# Output of a DFT surrogate for materials that may not exist (not simulated directly)

formula & space group & system & functional & result \\
\hline
Ru$_2$TiIn(112) slab & P4/mmm, #123 & - & ML-RPBE & RPBE adsorption energy of H -0.7 eV \\
TlSc$_3$S$_5$(012) slab & P2$_1$/m, #11 & - & ML-DFT-r2SCAN & H adsorption energy (r2SCAN) 0.6 eV \\
Hf$_4$N(210) slab & Pm$\bar{3}$m, #221 & - & ML-RPBE & RPBE adsorption energy of O -3.3 eV \\
Co3RhAl4 & P4/mmm & (001) surface & ML-RPBE & RPBE adsorption energy of H -0.5 eV \\
V$_8$FeCu$_3$(001) slab & P4/mmm, #123 & - & an ML model of the study of adsorption in HSE06+D4 (starting from r2SCAN+rVV10's structures) & CO adsorption energy (HSE06+D4) -2.9 eV \\
InPdSn$_2$(110) slab & Pmc2$_1$, #26 & - & ML-RPBE & RPBE adsorption energy of N 1.3 eV \\
Zr$_4$GaC$_3$(0001) slab & P6$_3$/mmc, #194 & - & ML-DFT-r2SCAN & O adsorption energy (r2SCAN) -3.6 eV \\
Sc$_3$Co$_2$Pd$_4$Sn$_3$(001) slab & I4/mmm, #139 & - & an ML model of the study of adsorption in HSE06+D4 (starting from r2SCAN's structures) & ΔE_N* (HSE06+D4) -0.3 eV \\
Sr$_2$GdAg$_8$Bi$_2$P$_5$(100) slab & P2/m, #10 & - & ML-DFT-r2SCAN & E$_{ads}$ of OH (r2SCAN) -1.0 eV \\
TaNi$_2$Se$_3$(013) slab & P2$_1$/m, #11 & - & ML-DFT-r2SCAN & F adsorption energy (r2SCAN) 0.1 eV \\
Sc$_3$Ir(BO$_3$)$_4$(100) slab & Immm, #71 & - & an ML model of the study of adsorption in HSE06 (starting from r2SCAN's structures) & E$_{ads}$ of CO (HSE06) -1.9 eV \\
BeZnGe$_2$Sb$_4$(102) slab & I$\bar{4}$2m, #121 & - & ML-RPBE & E$_{ads}$ of CO (RPBE) -0.6 eV \\